Estimates, from a fitted model

# ML-estimated elastic constant C33 [gigapascals]; ML-estimated enthalpy of formation from the elements [eV/atom]; ML-estimated total thermal conductivity [W/(m K)]; ML-estimated Debye θ [K]; ML-estimated bulk modulus B [GPa]
DyZn12 = 152 -0.22 41.9 360 86
CaH2S2 [P-3m1, trigonal] = 24.8 -1.1 7.2 290 20.7
La0.1Tb0.9 = 68 -0.07 6.9 160 38.3
Eu0.4Tb0.6AgO2 = 207 -2.4 3.08 260 104
Ba0.035Zr0.035Al0.93N0.85Sb0.15 = 238 -1.4 7.0 630 145
Mn4Ni5 = 223 -0.16 46.3 410 128
LiTa0.3Nb0.7O3 = 250 -2.8 3.22 510 125
Ti0.95Co0.05B1.97 = 448 -1.1 84 1200 248
NaTi2BiS6 = 66 -1.1 0.81 260 39.6
ScSF [P4/nmm, tetragonal] = 149 -3.1 5.01 460 90
Be0.9Zn0.1 = 297 -0.04 82 1000 108
Cu4PtO6 = 213 -0.75 4.36 330 135
CuBrF = 27.3 -1.1 2.55 190 22.7
Be0.98Mg0.01Ba0.01Hf0.06C0.94O3 = 86 -2.2 6.2 550 60
Zr6V10Ge9B2 = 308 -0.70 11.4 450 153
Li3NaCr2O8 [P-3m1, trigonal] = 89 -2.1 2.74 420 44.8